Machine-learning estimates for materials that may not exist (not calculations).

C10H24CdBr2N4O2 in #2 | ML-r2SCAN+rVV10 | bulk modulus B 12 GPa
CsCuHfTe3 in R3m | ML-DFT-r2SCAN | Im ε_inter at ħω = 1.5 eV 6
Co3Rh3Al2 in P4/mmm | ML-DFT-r2SCAN | magnetisation μ0M 0.79 T
Ca5ScGe2As3Au in #6 | ML-DFT-r2SCAN | bulk modulus B 55 GPa
NiMn2Bi4 in Fd-3m | ML-DFT-r2SCAN | Im ε_inter at ħω = 1.25 eV 28
Ca3Bi2O6 in I4/mmm | ML-r2SCAN shifted to the HSE06 gap+SOC | estimated optical absorption onset relative to Eg 0.25 eV
Co5AuZn4 in #123 | ML-DFT-r2SCAN | Im ε_inter at ħω = 0.75 eV 45
Y8AgFe7 in Fm-3m | ML-DFT-r2SCAN | r.m.s. Fermi speed 2.5 ×10⁵ m/s